Estimates, from a fitted model

For each compound: ML-estimated ε_0; ML-estimated band gap [electron-volts]; ML-estimated highest zone-centre phonon frequency [THz]; ML-estimated formation enthalpy [eV/atom]; ML-estimated thermal conductivity [W/(m K)]
BaGe2(BO4)2 | 7.8 5.3 33.8 -2.5 3.4
R-3c Cd0.08Zn0.92CO3 | 9.9 5.4 43.2 -1.7 2.8
Na0.85Ag1.15MoO4 | 8.5 3.3 25.8 -1.6 1.2
Ta2Li2BaTe7 | 25.5 0.33 8.72 -0.8 0.54
La3DyCa4S10 | 17.7 2.7 10.2 -2.4 1.1
ZnSe0.97As0.03 | 9.2 2.6 6.66 -0.8 10
NdSbO4 (neodymium orthoantimonate) | 14.5 4.0 22.1 -2.7 4.8
TaTiYbSe6 | 35.3 0.33 8.34 -1.2 1.5
Be2ClNdO3 | 10.8 5.9 30.5 -3.2 3.9
Pt2Pr2O7 | 14.0 1.5 19.5 -2.2 5.0
Pnma Sn0.997S0.02Se0.98 | 32.8 0.9 5.89 -0.45 1.4
Cr2Te2SeO10 | 9.0 2.6 27.0 -1.5 2.7
Ca3Nb4Sr2O15 | 39.9 4.0 26.4 -3.2 1.3
BiTiNbO6 | 85 3.0 27.1 -2.6 1.5
PbZnEu2O6 | 20.1 2.3 18.1 -2.4 3.2
Ge2O3 | 8.3 3.7 24.2 -1.8 9